Estimated by a model fitted to DFT

Pmmn TaNi3(010) on I4/mcm Hf2Ge(101)
functional: surrogate r²SCAN+rVV10
work of separation: 4.32 J/m²